Machine-learning estimates, not calculations

Crystal & Method & Remark & Work of separation [J/m²] \\
\hline
cubic LaAlO3(110) grown on monoclinic Sr2B2O5(100) & estimated r2SCAN+rVV10 & - & 1.22 \\
hexagonal LaZn5(11-21) grown on tetragonal HfH2(101) & estimated r2SCAN+rVV10 & - & 2 \\
Fm-3m PtSn2(111) on F-43m ZnS(111)B & estimated r2SCAN+rVV10 & this method failed a lab check: work of separation & 0.92 \\
cubic TiRu(110) grown on orthorhombic SrY2O4(001) & estimated r2SCAN+rVV10 & this method failed a lab check: work of separation & 1.84 \\
orthorhombic PtGe2(010) grown on hexagonal YCuO2(11-20) & estimated r2SCAN+rVV10 & this method failed a lab check: work of separation & 1.19 \\
cubic MgAg(110) grown on cubic TiN(100) & estimated r2SCAN+rVV10 & - & 1.16 \\
hexagonal Pt2Si3(10-10) grown on tetragonal Nb3B2(100) & estimated r2SCAN+rVV10 & - & 3.54 \\
cubic NbN(100) grown on cubic Al(110) & estimated r2SCAN+rVV10 & - & 1.42 \\
cubic Pd3Sn(100) grown on tetragonal MnIr(101) & estimated r2SCAN+rVV10 & - & 3.96 \\
P-6m2 MoP(10-11) on Fm-3m Th(110) & estimated r2SCAN+rVV10 & - & 3.14 \\
cubic VN(100) grown on cubic LuN(100) & estimated r2SCAN+rVV10 & this method failed a lab check: work of separation & 1.92 \\
Pm-3m ScPt3(111) on P3121 GeO2(10-10) & estimated r2SCAN+rVV10 & this method failed a lab check: work of separation & 3.06 \\
cubic PrMg2(111) grown on cubic SnTe(100) & estimated r2SCAN+rVV10 & this method failed a lab check: work of separation & 1.85 \\
tetragonal Ba2Nb5O9(001) grown on hexagonal CdSe(10-10) & estimated r2SCAN+rVV10 & this method failed a lab check: work of separation & 0.83 \\
monoclinic TaSe3(10-1) grown on cubic ZrO2(111) & estimated r2SCAN+rVV10 & this method failed a lab check: work of separation & 0.26 \\
orthorhombic SrHfO3(001) grown on hexagonal Al5C3N(0001) & estimated r2SCAN+rVV10 & - & 1.27 \\
cubic Mo(111) grown on tetragonal Ir3Si(110) & estimated r2SCAN+rVV10 & - & 5.77 \\
Pmmn TaNi3(001) on P4/mmm K2PdCl4(111) & estimated r2SCAN+rVV10 & this method failed a lab check: work of separation & 1.46 \\
Tl(0001)/Co-terminated FeSi-structured CoSi(111) interface & estimated r2SCAN+rVV10 & this method has passed no lab check, and failed one on pairs that react & 1.52 \\
orthorhombic TiSi(110) grown on cubic ZrC(100) & estimated r2SCAN+rVV10 & - & 2.3 \\
cubic GaAs(110) grown on orthorhombic Ca3GeO(121) & estimated r2SCAN+rVV10 & - & 1.13 \\
cubic PtSn2(111) grown on hexagonal Si3N4(0001) & estimated r2SCAN+rVV10 & this method failed a lab check: work of separation & 1.94 \\
Cmcm YSi(010) on Pnma Ru4Si3(001) & estimated r2SCAN+rVV10 & - & 3.41 \\
Pm-3m YPt3(100) on Pca21 PtGeSe(010) & estimated r2SCAN+rVV10 & this method failed a lab check: work of separation & 2.3 \\